Estimates, from a fitted model

Table. ML-estimated Debye temperature Θ_D [K].
Sr₃ZnIr₀.₉₂Sb₀.₀₈O₆ 354
SrS₄ 250
LaPt₁.₁₃Si₀.₈₇ [P6/mmm] 223
Tb₂Se₃ [C2/m] 231
Rb₀.₉₅K₀.₀₅NbO₃ 359
Ca₂RhGe₃ 310
ZrAlSb₂ 304
LaNi₃P 310
CeNiSi 265
BaMn2N2 375
Ru₅₉Au₄₁ 318
PrGa₂Ni₅ 329
Rh₂P₃ 483
SrCu₁₃ 323
DyZn₃Ge₂ 326
TmBiPt 207
Li₃Cu₂SbS₆ 307
LaNi₂AsGe 326
Li₀.₃Ta₀.₉₆O₀.₀₄S₂ 256
NdAgS₂ 249
AuY₃ 183
ZrAsSe 346
CaIn4Ir 231
LuAuZn₄ 267
Nb₀.₉₉Hf₀.₀₁ 268
Mo₀.₅₇Cu₀.₄₃ 420
Ca₃MnN₃ 449
Er₆Be₂₄Cr₂In₃Pd₆ 461
Na₃Y₂B₃O₉ 465
B₂Ni₃N₂ [C2/m] 553
CoHoSi0.75Sn0.25 336
LuAl₁₀Ru₂ 442